# Neural-network predictions for real and hypothetical materials

ML-r²SCAN+U and HSE06 run on silver zinc nickel fluoride (Ag2ZnNiF6) (P-1) finished: static dielectric constant κ = 9
ML-r²SCAN run on ZnGe7N10 (Pc) finished: static dielectric constant κ = 10
ML-r²SCAN+U+rVV10, with HSE06's ε∞ run on indium ruthenium oxide (InRuO4) (Pbcn) finished: static dielectric constant κ = 23
ML-HSE run on neodymium calcium titanium oxide (Nd2CaTiO6) (P2_1/c) finished: static dielectric constant κ = 28
ML-PBE0 run on Ba2SiO3(HfN2) (P-62m) finished: static dielectric constant κ = 20
ML-r²SCAN+U, with HSE06's ε∞ run on ZnLaCrTiO6 (P2_1) finished: static dielectric constant κ = 30
ML-r²SCAN and r²SCAN+rVV10 run on Ag2GeS3 (P2_12_12_1) finished: static dielectric constant κ = 10
ML-r²SCAN run on AgPb2IO6 (P21/c) finished: static dielectric constant κ = 35
ML-r²SCAN and HSE06 run on Cu[B(OH)4]Cl (P4/n) finished: static dielectric constant κ = 6.2
ML-r²SCAN run on ordered Hf0.5Zr0.5Os2Si (P4/mmm) finished: static dielectric constant κ = 50
ML-HSE run on La6Ti3V4Ni3O28 (R-3) finished: static dielectric constant κ = 39
ML-HSE run on YCN3 (P1) finished: static dielectric constant κ = 12
ML-r²SCAN run on ordered MgHgV2Te3.5S3.5 (Cc) finished: static dielectric constant κ = 14
ML-r²SCAN and r²SCAN+rVV10 run on Ba5ZnCr2SiS12 (Ama2) finished: static dielectric constant κ = 12
ML-r²SCAN run on AgCuHgGeS4 (I-4) finished: static dielectric constant κ = 15
ML-r²SCAN and PBEsol run on Gd3(BO3)Se3 (P-1) finished: static dielectric constant κ = 17
ML-r²SCAN run on BaTaSbO6 (P-31c) finished: static dielectric constant κ = 13
ML-r²SCAN+D4 run on KNaNb2O6 (Pm) finished: static dielectric constant κ = 71
ML-r²SCAN run on Cu3P2S5 (Pmn2_1) finished: static dielectric constant κ = 10
ML-r²SCAN and r²SCAN+rVV10 run on CsNdTe2 (Fmm2) finished: static dielectric constant κ = 12
ML-PBEsol+U run on titanium gallium copper oxide (Ti8GaCuO14) (P2_1) finished: static dielectric constant κ = 23
ML-r²SCAN run on ordered Zn0.5Cd0.5Si0.25Ge0.75As0.5P1.5 (R3m) finished: static dielectric constant κ = 14
ML-r²SCAN run on Ti4Cu9Pb3O20 (P1) finished: static dielectric constant κ = 30
ML-r²SCAN+U and HSE06 run on MgCd2NpO6 (P21/c) finished: static dielectric constant κ = 17